Neural-network predictions.

ML-r2SCAN+rVV10 gives the (001) surface of Tl2Mg3Te4 (space group Ibam) an ionization potential (IP) of 4.79 eV.
ML-r2SCAN predicts that the (101) surface of Sm2TiAs2WO11 (space group C2/c) (remark: 4f levels left out) has an ionization potential (IP) of 6.50 eV.
ML-r2SCAN gives the (001) surface of Na2Se (space group Pnma) an ionization potential (IP) of 3.81 eV.
ML-r2SCAN gives the (221) surface of Lu2Se3 (space group Pn-3m) an ionization potential (IP) of 5.59 eV.
ML-r2SCAN+rVV10 predicts that the (010) surface of La2Mg2Te5 (space group Pmc21) has an ionization potential (IP) of 5.25 eV.
ML-r2SCAN gives the (111) Mg26AlSbS26 surface (space group F-43m) an ionization potential (IP) of 4.70 eV.
ML-r2SCAN gives the (100) Li3Mg3AlP4 surface (space group F-43m) an ionization potential (IP) of 4.29 eV.
ML-r2SCAN gives the (110) half-Heusler TiRhBi surface an ionization potential (IP) of 4.22 eV.
ML-r2SCAN gives the (110) surface of K2WO3(TeO3) (space group P213) an ionization potential (IP) of 6.11 eV.
ML-r2SCAN predicts that the (010) LiTaO3 surface (space group Pnma) has an ionization potential (IP) of 6.09 eV.
ML-r2SCAN predicts that the (110) CaAs2O6 surface (space group Pnma) has an ionization potential (IP) of 7.28 eV.
ML-r2SCAN+rVV10 gives the (21-1) NaCuAl2Te4 surface (space group C2) an ionization potential (IP) of 5.07 eV.